Estimated by a model fitted to DFT

1. Cu(001) on Ca-ended orthorhombic perovskite-structured CaTiO₃(010): surrogate r2SCAN+rVV10 (remark: this method failed a lab check: a work of adhesion's change between two substrates) reversible work per unit area to separate the interface into two free surfaces 0.95 J m-2
2. Sr(001) on LiF(110) (rock salt structure): surrogate r2SCAN+rVV10 (remark: this method failed a lab check: a work of adhesion's change between two substrates) reversible work per unit area to separate the interface into two free surfaces 0.48 J m-2
3. Bi₂O₂Se(112) with a Pt(100) overlayer: surrogate r2SCAN+rVV10 (remark: this method failed a lab check: work of separation) work per unit area to separate the interface into two free surfaces 2.03 J m-2
4. I-42d SiO2(110) on Fm-3m Na2Se(110): surrogate r2SCAN+rVV10 work per unit area to separate the interface into two free surfaces 1.7 J m-2
5. I41/amd Sn(110) on Fm-3m LiI(111): surrogate r2SCAN+rVV10 (remark: this method failed a lab check: work of separation) work per unit area to separate the interface into two free surfaces 0.3 J m-2
6. Mo(110) with a TaMoN(001) overlayer: surrogate r2SCAN+rVV10 work per unit area to separate the interface into two free surfaces 3.27 J m-2
7. Pa(101) with a Cu(111) overlayer: surrogate r2SCAN+rVV10 work per unit area to separate the interface into two free surfaces 3.43 J m-2
8. CaGe₂O₅(100) with a LaZn(100) overlayer: surrogate r2SCAN+rVV10 (remark: this method failed a lab check: work of separation) work per unit area to separate the interface into two free surfaces 2.84 J m-2
9. 4H SiC(0001)B with a Cu₂O(111) overlayer: surrogate r2SCAN+rVV10 work per unit area to separate the interface into two free surfaces 3.4 J m-2
10. LiC(011) with a PrOCl(001) overlayer: surrogate r2SCAN+rVV10 work per unit area to separate the interface into two free surfaces 0.22 J m-2
11. P42/n Hf3Ge(100) on F-43m BeTe(100): surrogate r2SCAN+rVV10 (remark: this method failed a lab check: work of separation) work per unit area to separate the interface into two free surfaces 2.16 J m-2
12. P4/nmm Ta2Se(001) on I4/mmm Pt2Si(112): surrogate r2SCAN+rVV10 work per unit area to separate the interface into two free surfaces 0.78 J m-2
13. I4/mmm BaO2(001) on Pnma LaCrO3(100): surrogate r2SCAN+rVV10 work per unit area to separate the interface into two free surfaces 0.86 J m-2
14. SrTl(110) with a Co₂MnAl(110) overlayer: surrogate r2SCAN+rVV10 work per unit area to separate the interface into two free surfaces 2.26 J m-2
15. rhombohedral LaAlO₃(112̄0) with a TiN(100) overlayer: surrogate r2SCAN+rVV10 (remark: this method failed a lab check: work of separation) work per unit area to separate the interface into two free surfaces 1.42 J m-2
16. Pm-3n Nb3Te(110) on Pm-3m Fe4N(110): surrogate r2SCAN+rVV10 work per unit area to separate the interface into two free surfaces 4.26 J m-2
17. Tl₂PtCl₆(100) with a Mo₃Ga(100) overlayer: surrogate r2SCAN+rVV10 (remark: this method failed a lab check: work of separation) work per unit area to separate the interface into two free surfaces 1.83 J m-2
18. WB₂(0001) with a LuRh₂(111) overlayer: surrogate r2SCAN+rVV10 work per unit area to separate the interface into two free surfaces 5.62 J m-2
19. I-42d AgInS2(101) on P3m1 CuScS2(11-20): surrogate r2SCAN+rVV10 work per unit area to separate the interface into two free surfaces 0.89 J m-2
20. RbLaS₂(101̄4) with a TbZn(110) overlayer: surrogate r2SCAN+rVV10 (remark: this method failed a lab check: work of separation) work per unit area to separate the interface into two free surfaces 1 J m-2
21. SnSe(100) (Pnma) with a RbSmS₂(101̄4) overlayer: surrogate r2SCAN+rVV10 work per unit area to separate the interface into two free surfaces 0.51 J m-2
22. Pnma TiSi(001) on C2/m MgMoO4(110): surrogate r2SCAN+rVV10 (remark: this method failed a lab check: work of separation) work per unit area to separate the interface into two free surfaces 0.73 J m-2
23. RuAl(100) with a Ru₂Si(001) overlayer: surrogate r2SCAN+rVV10 work per unit area to separate the interface into two free surfaces 5.01 J m-2
24. CrSBr(001) with an InP(110) overlayer: surrogate r2SCAN+rVV10 work per unit area to separate the interface into two free surfaces 0.19 J m-2
25. Bi(011̄2) with a Hf₅Si₃(101̄0) overlayer: surrogate r2SCAN+rVV10 work per unit area to separate the interface into two free surfaces 2.38 J m-2
26. YCuS₂(101) with a KDyS₂(101̄1) overlayer: surrogate r2SCAN+rVV10 work per unit area to separate the interface into two free surfaces 0.76 J m-2
27. Fm-3m Co2MnGa(111) on R-3m Sb2Te2Se(0001): surrogate r2SCAN+rVV10 (remark: this method failed a lab check: work of separation) work per unit area to separate the interface into two free surfaces 1.78 J m-2
28. Fm-3m Co(111) on Fm-3m Pt(110): surrogate r2SCAN+rVV10 work per unit area to separate the interface into two free surfaces 4.19 J m-2
29. BaAgSb(112̄0) with a SrCaSi(001) overlayer: surrogate r2SCAN+rVV10 work per unit area to separate the interface into two free surfaces 1.04 J m-2
30. ZnSe(110) with a Na₂Te(110) overlayer: surrogate r2SCAN+rVV10 work per unit area to separate the interface into two free surfaces 0.45 J m-2
31. Ca₃AsN(100) with a HfRu(100) overlayer: surrogate r2SCAN+rVV10 (remark: this method failed a lab check: work of separation) work per unit area to separate the interface into two free surfaces 1.78 J m-2
32. SrH₂(100) with an Au(111) overlayer: surrogate r2SCAN+rVV10 (remark: this method failed a lab check: work of separation) work per unit area to separate the interface into two free surfaces 1.29 J m-2